A fitted model's guesses for known or invented materials (not simulated directly):

- Na2PdGeO4 in I-4: ML-DFT-r2SCAN (remark: without LO-TO splitting) top zone-centre optical mode 756 cm^-1
- Sc10Pd21SO43 in R-3m: ML-DFT-r2SCAN (remark: without LO-TO splitting) top zone-centre optical mode 717 cm^-1
- Ba1 La2 S4 in Cmcm: ML-DFT-r2SCAN (remark: without LO-TO splitting) top zone-centre optical mode 304 cm^-1
- Ag2 O25 Ti12 in P1: ML-DFT-HSE06 (remark: without LO-TO splitting) top zone-centre optical mode 924 cm^-1
- Mg2 N2 Zn1 in C2: ML-DFT-r2SCAN (remark: without LO-TO splitting) top zone-centre optical mode 632 cm^-1
- LuMgCrS4 in Imma: ML-r2SCAN+rVV10 (remark: without LO-TO splitting) top zone-centre optical mode 373 cm^-1
- Bi14 O36 W5 in C2: ML-DFT-r2SCAN (remark: without LO-TO splitting) top zone-centre optical mode 923 cm^-1
- Ag1 Na3 Se2 in C2/m: ML-r2SCAN+rVV10 (remark: without LO-TO splitting) top zone-centre optical mode 226 cm^-1